Surrogate-model predictions

film of Sc (0001) on Mo-terminated SrMoO3 (001) (cubic perovskite structure) | ML-r2SCAN+rVV10 (remark: this method has passed no lab check, and failed one on pairs that react) | separation work: 3.42 J/m^2
Mg2SiO4 (101) on top of Ge2As2Te5 (0001) | ML-r2SCAN+rVV10 | ideal work of separation (W_sep): 0.48 J/m^2
film of Rh (111) on Ni2B (112) (CuAl2 structure) | ML-r2SCAN+rVV10 (remark: this method has passed no lab check, and failed one on pairs that react) | separation work: 4.57 J/m^2
Ag (100) on top of SrBiO3 (010) | ML-r2SCAN+rVV10 (remark: this method failed a lab check: work of separation) | ideal work of separation (W_sep): 1.4 J/m^2
Ir4Si5 (001) on top of TaN (10-10) [P-62m] | ML-r2SCAN+rVV10 | ideal work of separation (W_sep): 3.72 J/m^2
Pd3Te2 (010) on top of TiSe (10-10) | ML-r2SCAN+rVV10 | ideal work of separation (W_sep): 1.45 J/m^2
P63/mmc Re(10-10) on C2/m Ta2Te3(20-1) | ML-r2SCAN+rVV10 | ideal work of separation (W_sep): 1.41 J/m^2
film of Al (111) on C (111) (diamond structure) | ML-r2SCAN+rVV10 (remark: this method failed its lab check) | separation work: 0.78 J/m^2
film of Ce (001) on Al-terminated Ti2AlC (0001) (211 MAX structure) | ML-r2SCAN+rVV10 (remark: this method has passed no lab check, and failed one on pairs that react) | separation work: 2.43 J/m^2
film of Pt3Sn (111) on Y-terminated YB2 (11−21) (aluminium diboride structure) | ML-r2SCAN+rVV10 (remark: this method has passed no lab check, and failed one on pairs that react) | separation work: 3.13 J/m^2
CoSi2 (111) on top of Lu (10-11) | ML-r2SCAN+rVV10 | ideal work of separation (W_sep): 3.82 J/m^2
TlBiTe2 (0001) on top of ε-GaSe (0001) | ML-r2SCAN+rVV10 | ideal work of separation (W_sep): 0.2 J/m^2